Estimates for ideal, clean interfaces

HgIn(10-14) grown on Nb$_{6}$C$_{5}$(11-1) / ML-predicted r²SCAN+rVV10 / work of separation: 2.4 J/m²
P-3m1 PtTe2(0001) on I4/m Ti5Se4(100) / ML-predicted r²SCAN+rVV10 / work of separation: 0.4 J/m²
Ni$_{5}$Ge$_{3}$(100) grown on ZrTe$_{2}$(0001) / ML-predicted r²SCAN+rVV10 / work of separation: 1.2 J/m²
film of Cu(001) on BaO-terminated cubic perovskite-type BaTiO$_{3}$(001) / ML-predicted r²SCAN+rVV10 (remark: this method failed a lab check: a work of adhesion's change between two substrates) / work of separation: 0.7 J/m²
Fd-3m LaPt2(111) on Fm-3m Na2O(110) / ML-predicted r²SCAN+rVV10 (remark: this method failed a lab check: work of separation) / work of separation: 1.6 J/m²
Os(0001) grown on hexagonal CdS(0001)A / ML-predicted r²SCAN+rVV10 (remark: this method failed a lab check: work of separation) / work of separation: 2.1 J/m²
PtTe(0001) grown on hexagonal YSi$_{2}$(10-11) / ML-predicted r²SCAN+rVV10 / work of separation: 0.8 J/m²
SrGa$_{4}$(112) grown on TiO(20-1) / ML-predicted r²SCAN+rVV10 / work of separation: 1.5 J/m²